Approximate values from a learned model for materials that may not exist.

* Cu12MgAl3S16 in I-43m: ML-DFT-r2SCAN formation energy per atom -0.62 eV/atom
* CuWO3 in P-1, no. 2: ML-DFT-r2SCAN formation energy per atom -1.71 eV/atom
* Sr2YMn2FeO9 in P-3c1: ML-r²SCAN+U formation energy per atom -2.65 eV/atom
* Sr8PtAu2 in C2/m: ML-DFT-r2SCAN formation energy per atom -0.48 eV/atom
* SrPdGa in P-62m, no. 189: ML-DFT-r2SCAN formation energy per atom -0.64 eV/atom
* Sc4IrCu3 in R-3m, no. 166: ML-DFT-r2SCAN formation energy per atom -0.50 eV/atom
* Mn6YB in Pmc21: ML-DFT-r2SCAN formation energy per atom -0.09 eV/atom
* Cr19S30 in P-1: ML-DFT-r2SCAN formation energy per atom -0.98 eV/atom
* CaMg2Au2Al2 in R-3m, no. 166: ML-DFT-r2SCAN formation energy per atom -0.56 eV/atom
* Cs3In4Bi15 in Pm-3m, no. 221: ML-r²SCAN+rVV10 formation energy per atom -0.14 eV/atom
* La2PtMnO6 in C2/m, no. 12: ML-r²SCAN+U formation energy per atom -2.64 eV/atom
* Ba2Pd2Pt in Immm, no. 71: ML-DFT-r2SCAN formation energy per atom -0.66 eV/atom
* Mg3ZnFe3Se5 in R32, no. 155: ML-DFT-HSE06 formation energy per atom -0.79 eV/atom
* Hf12MnAlZn10 in Immm, no. 71: ML-DFT-r2SCAN formation energy per atom -0.23 eV/atom
* K5Br2F17 in I4/mcm, no. 140: ML-DFT-r2SCAN formation energy per atom -1.76 eV/atom
* Zr3Se5 in P3m1, no. 156: ML-r²SCAN+rVV10 formation energy per atom -1.57 eV/atom